Surrogate-model predictions

We ran ML-estimated r²SCAN on the Be–vacancy pair moving on the Si sublattice in silicon [Fd3̄m] (diamond-cubic, q=-1) and found that its migration barrier is 1.74 eV. We ran ML-estimated r²SCAN on Hfᵢ migration in indium(III) oxide [Ia3̄] (bixbyite, q=+2) and found that its migration barrier is 1.87 eV.